Within ML-r2SCAN meta-GGA, K2Rb2ZnNiO4 (space group Cmcm) (temperature: 300) is found to have a κL (avg., isotopically pure, 300 K, r2SCAN-BTE) of 1.13 W/m·K.
Li₂P₃S(010) surface (space group P2₁, no. 4) was studied in ML-r²SCAN+rVV10, where its surface energy equals 0.43 J/m².
AsY2TaO7 (space group Cmcm) was studied in ML-r2SCAN meta-GGA, where its effective mass of holes equals 2.08 m0.
Within ML-r2SCAN meta-GGA, Al₈GaSn₂ (space group Immm, no. 71) is found to have a plasma energy of 7.81 eV.
the interface of Mg₀.₃₁₂₅Zn₀.₆₈₇₅O with Mg₀.₀₆₂₅Zn₀.₉₃₇₅O, coherently strained to (0001)-oriented InN was studied in ML-HSE06 with spin–orbit coupling (remark: this method failed a lab check), where its valence band lineup (Mg₀.₃₁₂₅Zn₀.₆₈₇₅O measured from Mg₀.₀₆₂₅Zn₀.₉₃₇₅O) equals -0.19 eV.
the interface of KTaO₃ with NaNbO₃, coherently strained to (001)-oriented NaTa₀.₇₅Nb₀.₂₅O₃ was studied in an ML model of a dielectric-dependent hybrid with spin–orbit coupling (remark: this method failed a lab check), where its conduction band lineup (NaNbO₃ measured from KTaO₃) equals -0.28 eV.
Within ML-r2SCAN meta-GGA, RbCo₁₆Sn₂ (space group Cmcm, no. 63) is found to have an estimated Eg of 0.00 eV.
Within ML-r2SCAN meta-GGA, Fe2Ge2O7 (space group Fm-3m) (remark: without LO-TO splitting) is found to have a top zone-centre optical mode of 833 cm^-1.